Machine-learning estimates, not calculations

| Crystal | Symmetry | Case | Method | Result |
|---|---|---|---|---|
| beta-carborundum | - | V_C-Cl_C associate | ML-estimated DFT-HSE06 | pairing energy ((Cl_C-V_C)^{+} formed from Cl_C^{+} + V_C^{0}, positive means attraction) 1.92 eV |
| wurtzite AlN | P63mc | As on N's site next to Se on N's site | ML-predicted DFT-HSE06 | pairing energy (Fermi energy at mid-gap, positive means attraction) 0.03 eV |
| quartz (silicon(IV) oxide) | P3_221 | Cr_i-Ga_O associate | ML-DFT-HSE06 | pairing energy ((Ga_O-Cr_i)^{2+} formed from Ga_O^{+} + Cr_i^{+}, positive means attraction) 1.15 eV |
| A-type lanthanum sesquioxide | - | W_La-La_O associate | ML-estimated DFT-HSE06 | pairing energy ((La_O-W_La)^{+} formed from La_O^{0} + W_La^{+}, positive means attraction) 2.04 eV |
| gallium mononitride | - | V_N-Na_Ga associate | ML-estimated DFT-HSE06 | pairing energy ((Na_Ga-V_N)^{+} formed from Na_Ga^{0} + V_N^{+}, positive means attraction) 3.04 eV |
| hafnium zirconate | Pc | K_i-Ga_O associate, chemically ordered alloy | ML-predicted DFT-HSE06 | pairing energy ((Ga_O-K_i)^{+} formed from Ga_O^{0} + K_i^{+}, positive means attraction) 0.35 eV |
| bixbyite diindium trioxide | - | Ga_In-Be_In associate | ML-estimated DFT-HSE06 | pairing energy ((Be_In-Ga_In)^{0} formed from Be_In^{0} + Ga_In^{0}, positive means attraction) 0.12 eV |
| monoclinic HfO2 | P21/c | Lu on Hf's site next to interstitial O | surrogate DFT-HSE06 | pairing energy (Fermi energy at mid-gap, positive means attraction) -0.13 eV |
| InGaZnO$_{4}$ | P2/m | boron atom occupying a zinc lattice site paired with a sulfur atom occupying an oxygen lattice site, alloy with ordered site occupancy | surrogate DFT-HSE06 | pairing energy ((B_Zn-S_O)^{5+} formed from B_Zn^{+} + S_O^{4+}, positive means attraction) 0.07 eV |
| monoclinic ZrO2 | P21/c | Fe on Zr's site next to In on Zr's site | ML-predicted DFT-HSE06 | pairing energy ((Fe_Zr-In_Zr)^{-} formed from Fe_Zr^{0} + In_Zr^{-}, positive means attraction) 0.16 eV |
| zinc telluride | - | O_Te-Cu_Zn associate | ML-estimated DFT-HSE06 | pairing energy ((Cu_Zn-O_Te)^{-} formed from Cu_Zn^{-} + O_Te^{0}, positive means attraction) 0.19 eV |
| Si2N2O | Cmc21 | C on N's site next to Ta on Si's site | surrogate DFT-HSE06 | pairing energy ((C_N-Ta_Si)^{0} formed from C_N^{-} + Ta_Si^{+}, positive means attraction) 1.37 eV |
| beta-Si3N4 | P63/m | Br on N's site next to Na on Si's site | surrogate DFT-HSE06 | pairing energy (neutral defects, positive means attraction) 7.27 eV |
| alpha-aluminum(III) oxide | R-3c | Cl_O-Be_Al associate | surrogate DFT-HSE06 | pairing energy ((Be_Al-Cl_O)^{0} formed from Be_Al^{-} + Cl_O^{+}, positive means attraction) 1.54 eV |
| beta-Ga2O3 | C2/m | Li on Ga's site next to a vacancy of Ga | ML-predicted DFT-HSE06 | pairing energy (Fermi level at the host's own trapped hole's level, positive means attraction) 0.91 eV |
| HfSiO4 | I41/amd | Na on Si's site next to Ti on Hf's site | ML-DFT-HSE06 | pairing energy (neutral defects, positive means attraction) 1.06 eV |